Machine-learning estimates, not calculations

{"compound": "cubic YNi2 (100) on a tetragonal NbAs (001) substrate", "method": "surrogate r2SCAN+rVV10", "work of separation [J/m²]": 4.1}
{"compound": "tetragonal BaNb4O6 (001) on a cubic C (100) substrate", "method": "surrogate r2SCAN+rVV10", "remark": "this method failed a lab check: work of separation", "work of separation [J/m²]": 3.26}